formula & symmetry & case & functional & remark & result \\
\hline
a-Si$_{0.62}$Ta$_{0.32}$Al$_{0.06}$O$_{2.13}$ & - & - & ML-DFT-r2SCAN & a learned potential made the glass & ΔE$_f$ -2.9 eV atom⁻¹ \\
BaLu4HgP2O15 & R3m & - & ML-DFT-HSE06 & - & optical permittivity ε$_{opt}$ 3.4 \\
Cs2RbBiTe3 & P213 & (100) surface & ML-r²SCAN+rVV10 & - & ionization potential (IP) 4.1 eV \\
trigonal BiGaBa & P3m1, trigonal & (11-20) face & ML-r²SCAN+rVV10 & - & ionization potential (IP) 3.4 eV \\
monoclinic In$_4$CaS$_7$ & C2, monoclinic & - & ML-HSEsol & - & optical permittivity ε$_{opt}$ 4.8 \\
monoclinic SrN$_2$H$_6$Br$_2$ & C2/m, monoclinic & - & ML-r²SCAN+D4 & - & predicted VBM–CBM gap 4.9 eV \\
cubic metallic rhodium & Fm-3m, cubic & dilute W solute & ML-DFT-r2SCAN & - & heat of solution ΔH$_{sol}$ from the pure element -1.1 eV \\
β-Ga$_2$O$_3$/β-Al$_{1.5}$Ga$_{0.5}$O$_3$ grown on β-Ga$_2$O$_3$(010) & - & - & an ML model of a dielectric-dependent hybrid+SOC & this method failed a lab check & conduction-band offset (β-Al$_{1.5}$Ga$_{0.5}$O$_3$ minus β-Ga$_2$O$_3$) 1.5 eV \\
triclinic Zr$_{15}$Hf$_5$O$_{37}$S & P1, triclinic & - & ML-DFT-r2SCAN & - & formation energy from the elements -3.6 eV atom⁻¹ \\
a-Si$_{29}$Te$_{71}$ & - & - & ML-r²SCAN+D3 & a learned potential made the glass & ΔE$_f$ 0.0 eV atom⁻¹ \\
monoclinic Hf$_3$BaO$_7$ & Cc, monoclinic & - & ML-DFT-HSE06 & - & optical permittivity ε$_{opt}$ 3.9 \\
a-As$_{20}$S$_{37}$Sb$_{43}$ & - & - & ML-r²SCAN with HSE06's shift & a learned potential made the glass; this method failed a lab check & predicted optical band gap (Tauc) 0.9 eV \\
SiC(110) [F-43m] grown on YGdO$_3$(100) [Pnma] & - & - & ML-r²SCAN+rVV10 with HSE06 band edges & 4f levels left out & valence-band offset (SiC minus YGdO$_3$) 2.3 eV \\
β-Al1.5In0.25Ga0.25O3/β-Al0.75In0.25GaO3 on β-Ga2O3(001) & - & - & an ML model of a dielectric-dependent hybrid+SOC & this method failed a lab check & conduction-band offset (β-Al$_{0.75}$In$_{0.25}$GaO$_3$ minus β-Al$_{1.5}$In$_{0.25}$Ga$_{0.25}$O$_3$) -0.4 eV \\
monoclinic Fe$_4$Hf$_3$As$_4$ & Pm, monoclinic & - & ML-r²SCAN, quasi-harmonic to first order & - & mean linear thermal expansion coefficient at 300 K from r2SCAN 11 ×10⁻⁶ K⁻¹ \\
Zn$_{0.8125}$Mg$_{0.1875}$Se/Hg$_{0.3125}$Zn$_{0.5625}$Cd$_{0.125}$S$_{0.125}$Se$_{0.875}$ grown on In$_{0.5}$Ga$_{0.5}$As(001) & - & - & ML-HSE06+SOC & this method failed a lab check & valence-band offset (Zn$_{0.8125}$Mg$_{0.1875}$Se minus Hg$_{0.3125}$Zn$_{0.5625}$Cd$_{0.125}$S$_{0.125}$Se$_{0.875}$) -0.2 eV \\
Co alloyed with O (T = 600 K) & - & - & ML-DFT-r2SCAN & - & intergranular segregation free energy -1.0 eV \\
a-Ga$_{29}$Ge$_{24}$Se$_{47}$ & - & - & ML-DFT-HSE06 & a learned potential made the glass & predicted band gap excluding tail states 2.1 eV \\
largely disordered In3Be on amorphous Al2O3 & - & - & ML-DFT-r2SCAN & a learned potential made the glass; this method failed a lab check & effective gate work function φ$_m$,eff 3.9 eV \\
a-Ga$_{26}$Ge$_{18}$Sb$_{14}$Se$_5$Te$_{37}$ & - & - & ML-DFT-HSE06 & a learned potential made the glass & predicted band gap excluding tail states 1.5 eV \\
rhombohedral aluminium & R-3m, rhombohedral & dilute Co solute & ML-r²SCAN+rVV10 & - & heat of solution ΔH$_{sol}$ from the pure element -0.4 eV \\
hexagonal FeZn$_2$N$_3$ & P6$_3$/mmc, hexagonal & (0001) face & ML-DFT-r2SCAN & - & DFT-r2SCAN adsorption energy of atomic sulfur -0.5 eV \\
In0.3125Ga0.6875N/In0.25Al0.6875Ga0.0625N on GaN(10−10) & - & - & ML-HSE06+SOC & this method failed a lab check & valence-band offset (In$_{0.3125}$Ga$_{0.6875}$N minus In$_{0.25}$Al$_{0.6875}$Ga$_{0.0625}$N) 0.5 eV \\
CeVO4 & C2 & - & ML-DFT-r2SCAN & - & shear modulus of elasticity 39 GPa \\
tetragonal yttrium selenide fluoride & P4/nmm, tetragonal & missing Se atom & ML-DFT-HSE06 & further charges may be stable & (+/0) defect level above the top of the valence band 1.9 eV \\
Y2Sc2AlNi2Ru2Pb & Cmmm & - & ML-r²SCAN, quasi-harmonic to first order & - & mean linear thermal expansion coefficient at 300 K from r2SCAN 11 ×10⁻⁶ K⁻¹ \\
triclinic Re$_2$W$_3$Ti & P-1, triclinic & - & ML-DFT-r2SCAN & - & plasma frequency 4.8 eV \\
monoclinic C$_{21}$H$_{15}$F$_2$NO & P2/c, monoclinic & - & ML-r²SCAN+rVV10 & - & predicted VBM–CBM gap 2.6 eV \\
tetragonal V$_8$Ti$_6$Zr$_3$ & I4/mmm, tetragonal & - & ML-DFT-r2SCAN & - & shear modulus of elasticity 32 GPa \\
monolayer PbI$_2$/HfTe$_2$ interface & - & - & ML-r²SCAN+rVV10 & - & unrelaxed separation energy per unit area 0.2 J/m2 \\
rutile-type TiO$_2$(100)/Ti(0001) interface & - & - & ML-r²SCAN+rVV10 with HSE06 band edges & - & electron barrier height 0.3 eV \\
monolayer PdS2 on CoSi2(111) & - & - & ML-r²SCAN+rVV10 & - & unrelaxed separation energy per unit area 1.1 J/m2 \\